Estimated by a model fitted to DFT

R-3m NaHoS2(10-11) on R-3m RbTmO2(10-14)
functional: ML-predicted r2SCAN+rVV10
work of separation: 0.7 J/m²

hexagonal Na3Sb (0001) covered by face-centered cubic Au (100)
functional: ML-predicted r2SCAN+rVV10
remark: this method failed a lab check: work of separation
work of separation: 1 J/m²

cubic NaBr (100) covered by bct In (110)
functional: ML-predicted r2SCAN+rVV10
remark: this method failed a lab check: work of separation
work of separation: 0.3 J/m²

cubic SrO (100) covered by tetragonal Sr2Nb5O9 (001)
functional: ML-predicted r2SCAN+rVV10
remark: this method failed a lab check: work of separation
work of separation: 1 J/m²